Surrogate-model predictions

| formula | symmetry | system | functional | remark | result |
|---|---|---|---|---|---|
| theta-Al2O3 | - | Te_O-V_Al complex | surrogate HSE06 | - | complex binding energy, Te_O(+3) + v_Al(+1) → Te_O–v_Al(+4) 7.8 eV |
| monoclinic ZrO2 | - | complex of the O-on-Zr substitution and Si substituting for O at nearest-neighbour separation | ML-estimated HSE06 | - | fixed-charge binding energy (q = +1) 5.2 eV |
| cubic GaAs | - | nearest-neighbour configuration of a single F interstitial and the Sn_Ga substitutional defect | ML-predicted HSE06 | - | Fermi-level-dependent binding energy at the conduction band's bottom 0.4 eV |
| polar orthorhombic HfO2 | - | Si-on-Hf substitution and the Ni_i defect on neighbouring sites | estimated HSE06 | shallow levels aren't counted | ε(+1/0) above the valence band maximum 3.25 eV |
| 4H-SiC | - | first-neighbour pair formed by Ta substituting for Si and an extra C atom between lattice sites | ML-predicted HSE06 | shallow levels aren't counted | thermodynamic 0/-1 level above the valence band 2.11 eV |
| alpha-quartz SiO2 | P3221 | nearest-neighbor pair of Zn at a Si site and Fe substituting for Si | surrogate HSE06 | shallow levels aren't counted | ε(0/-1) referenced to the valence band edge 1.92 eV |
| wurtzite AlN | - | Ga replacing a N atom next to a Hf_Al substitution | estimated HSE06 | shallow levels aren't counted | transition level above valence band (+2/+1) 1.64 eV |
| wurtzite GaN | - | K on Ga's site next to interstitial Li | ML-predicted HSE06 | - | binding energy (positive if they attract) (K_Ga(-2) + Li_i(+1) → K_Ga–Li_i(-1)) 1.33 eV |